A fitted model's guesses (not calculations):

ML-r2SCAN run on La2TaSi6MoAu12 [P-42m] finished: largest atomic moment = 1.35 μB
ML-r2SCAN run on GeMoO4 [P2/c] finished: largest atomic moment = 0.90 μB
ML-r2SCAN run on CaYMgFeO6 [Pc] finished: largest atomic moment = 2.48 μB
ML-r2SCAN run on SrLaCu4 [Pmmm] finished: largest atomic moment = 0.081 μB
ML-r2SCAN run on Mn3Ir7 [C2/m] finished: largest atomic moment = 3.54 μB
ML-r2SCAN run on La7Co14Si14Pd7Ru [P4/nmm] finished: largest atomic moment = 1.10 μB
ML-r2SCAN run on Ra2CrTaO6 [P6_3/mmc] finished: largest atomic moment = 2.38 μB
ML-SCAN run on Ti3VO6 [R3] finished: largest atomic moment = 1.83 μB